Estimates, from a fitted model

For each compound: ML-estimated band gap [electron volts]; ML-estimated thermal conductivity [W/mK]; ML-estimated melting point [K]; ML-estimated maximum zone-centre phonon frequency [meV]; ML-estimated energy of formation [eV/atom]
H₂Ge₆O₁₃: 4.93, 5.8, 1200, 223, -1.8
InSb₀.₉₉P₀.₀₁ [F4̄3m]: 0.17, 9.0, 810, 26.7, -0.15
BiV₃(CaO₄)₃: 2.65, 1.90, 1500, 112, -2.7
Lu0.9985Pr0.0015FeO3: 2.01, 5.2, 2000, 80.6, -2.8
TeSn₀.₀₄Pb₀.₉₆ [Fm3̄m]: 0.26, 1.86, 1200, 4.37, -0.36
BaLaAgTe₃: 1.66, 0.84, 1400, 17.8, -1.5
Cs₃Nb₂PCl₁₁: 1.84, 0.485, 740, 56.9, -1.7
Cd0.85Cu0.15O: 2.15, 4.03, 1400, 60.9, -1.2
ZnSb0.62Si0.38: 0.70, 3.72, 770, 41.9, -0.03
PrCsGeSe₄: 2.35, 0.69, 1200, 36.1, -1.3
Rb₂LiAsS₄: 2.86, 1.03, 900, 59.8, -1.0
MnTlS₂: 1.52, 1.39, 1100, 41.0, -0.66
Na₇IrCl₃O₁₆: 2.41, 1.71, 650, 139, -1.0
Na₂Al₂GeSe₆: 2.75, 0.98, 930, 50.7, -1.0
BiBr₀.₆₄I₀.₃₆O [P4/nmm]: 1.92, 0.86, 920, 59.8, -1.1
TlBiSe3: 0.66, 0.50, 800, 26.0, -0.29
Cs₂Sn₀.₉₁In₀.₀₈I₅.₉₂: 1.22, 0.395, 710, 21.3, -1.1
KNaMoO4: 4.56, 2.06, 1100, 111, -2.2
Lu0.79Er0.21VO4 [I41/amd]: 3.69, 6.7, 2000, 113, -3.1
Ga₈Te₈.₆₂S₆.₃₈: 1.50, 1.54, 1100, 42.7, -0.57
Ag₂CdGeTe₄: 0.73, 0.84, 910, 27.6, -0.19
Cu₀.₀₄₅Ag₀.₀₀₅HfSe₂: 1.15, 3.96, 1700, 27.9, -1.4
BaBi2S6Ge [P1]: 1.85, 0.56, 1200, 48.2, -0.8
CrSiTe₂.₉₈O₀.₀₂: 0.40, 1.12, 1100, 63.6, -0.32